# Neural-network predictions for known or invented materials

According to ML-HSE06+SOC, the In0.375Ga0.625As/InP interface, (001) orientation, at the in-plane lattice constant of GaSb has an estimated Eg(InP) of 0.92 eV.
According to ML-HSE06+SOC, the In0.1875Al0.125Ga0.6875As/MgS interface, (110) orientation, at the in-plane lattice constant of Si0.25Ge0.75 has an estimated Eg(MgS) of 4.55 eV.
According to ML-HSE06+SOC, the In0.625Al0.0625Ga0.3125P/In0.375Ga0.625P interface, (001) orientation, at the in-plane lattice constant of In0.0625Al0.9375P has an estimated Eg(In0.375Ga0.625P) of 2.04 eV.
According to ML-HSE06+SOC, the AlAs/In0.3125Al0.6875P interface, (001) orientation, at the in-plane lattice constant of Al0.5Ga0.5As has an estimated Eg(In0.3125Al0.6875P) of 2.07 eV.
At the ML-HSE06+SOC level, the GaAs0.5625Sb0.4375/Al0.375Ga0.625As interface, (001) orientation, at the in-plane lattice constant of GaSb shows an estimated Eg(Al0.375Ga0.625As) of 0.530 eV.
At the ML-HSE06+SOC level, the Al0.4375Ga0.5625Sb/AlAs0.4375Sb0.5625 interface, (001) orientation, at the in-plane lattice constant of GaAs0.3125Sb0.6875 shows an estimated Eg(AlAs0.4375Sb0.5625) of 1.51 eV.
According to ML-HSE06+SOC, the AlAs0.25Sb0.75/Cd0.0625Mg0.9375S0.5Te0.5 interface, (001) orientation, at the in-plane lattice constant of GaSb has an estimated Eg(Cd0.0625Mg0.9375S0.5Te0.5) of 2.78 eV.
At the ML-HSE06+SOC level, the Zn0.625Cd0.375Se/ZnTe interface, (001) orientation, at the in-plane lattice constant of InP shows an estimated Eg(ZnTe) of 1.96 eV.
According to ML-HSE06+SOC, Al0.1875Ga0.8125As/In0.5Ga0.5P on GaAs(001) has an estimated Eg(In0.5Ga0.5P) of 1.94 eV.
According to ML-HSE06+SOC, the InAs/Al0.875Ga0.125Sb interface, (001) orientation, at the in-plane lattice constant of InAs has an estimated Eg(Al0.875Ga0.125Sb) of 1.36 eV.
At the ML-HSE06+SOC level, Si0.65625Ge0.28125Sn0.0625/Si0.5625Ge0.4375 on Si0.9375Ge0.0625(110) shows an estimated Eg(Si0.5625Ge0.4375) of 0.78 eV.
According to ML-HSE06+SOC, the Zn0.1875Mg0.8125S/GaP0.9375Sb0.0625 interface, (001) orientation, at the in-plane lattice constant of GaAs has an estimated Eg(GaP0.9375Sb0.0625) of 1.59 eV.
According to ML-HSE06+SOC, the In0.8125Ga0.1875As0.375P0.625/In0.8125Al0.125Ga0.0625As0.875Sb0.125 interface, (001) orientation, at the in-plane lattice constant of InAs has an estimated Eg(In0.8125Al0.125Ga0.0625As0.875Sb0.125) of 0.366 eV.
At the ML-HSE06+SOC level, GaAs0.625Sb0.375/Al0.625Ga0.375Sb on In0.625Al0.375As(001) shows an estimated Eg(Al0.625Ga0.375Sb) of 1.04 eV.
According to ML-HSE06+SOC, the In0.3125Al0.6875As0.1875Sb0.8125/MgSe0.9375Te0.0625 interface, (001) orientation, at the in-plane lattice constant of GaSb has an estimated Eg(MgSe0.9375Te0.0625) of 3.04 eV.
According to ML-HSE06+SOC, the In0.0625Al0.8125Ga0.125As0.9375Sb0.0625/Al0.125Ga0.875As0.8125Sb0.1875 interface, (001) orientation, at the in-plane lattice constant of GaAs has an estimated Eg(Al0.125Ga0.875As0.8125Sb0.1875) of 1.18 eV.